Rough figures, taken from calculations and perturbed at random

monoclinic HfO2 (space group P21/c), oxygen–hafnium divacancy by approximate HSE06 (remark: v_Hf(-4) may not be converged) => binding energy (positive if they attract) (v_Hf(-4) + v_O(+2) → v_Hf–v_O(-2)) 3.67 eV
sapphire (Al2O3), complex formed by Ca replacing Al and C replacing O by approximate HSE06 => binding energy (positive if they attract) (C_O(-1) + Ca_Al(-1) → C_O–Ca_Al(-2)) -0.77 eV
gallium oxide (Ga2O3) (space group C2/m), Na hopping between interstitial positions, β-phase, q=+1 by approximate r²SCAN => migration barrier (along [0 1 0]) 0.16 eV